Machine-learning estimates, not calculations

| Formula | Theory | Remark | Work of separation W$_{sep}$ [J/m2] |
|---|---|---|---|
| Fd-3m SrPd2(100) on Pbam Bi2Al4O9(001) | surrogate r2SCAN+rVV10 | this method failed a lab check: work of separation | 2.38 |
| CoSi$_{2}$(111) [Fm$\bar{3}$m]/MnIr(112) [P4/mmm] | surrogate r2SCAN+rVV10 | - | 3.86 |
| YCu$_{5}$(10$\bar{1}$0) [P6/mmm]/Ca$_{4}$P$_{2}$O(110) [I4/mmm] | surrogate r2SCAN+rVV10 | this method failed a lab check: work of separation | 1.36 |
| Pm-3m YZn(100) on Fm-3m ZrO2(110) | surrogate r2SCAN+rVV10 | this method failed a lab check: work of separation | 2.45 |
| MnTe(10$\bar{1}$2) [P6$_{3}$/mmc]/Ca$_{3}$BN$_{3}$(110) [P4/mmm] | surrogate r2SCAN+rVV10 | - | 0.87 |
| I41/amd YVO4(100) on Pnma Ca2GeO4(101) | surrogate r2SCAN+rVV10 | - | 1.24 |
| CrB(010) [Cmcm]/PbTiO$_{3}$(110) [Pm$\bar{3}$m] | surrogate r2SCAN+rVV10 | this method failed a lab check: work of separation | 2.44 |
| LaAlO$_{3}$(10$\bar{1}$4) (rhombohedral perovskite type)–Zr(0001) interface | surrogate r2SCAN+rVV10 | this method failed a lab check: a work of adhesion's change between two substrates | 2.42 |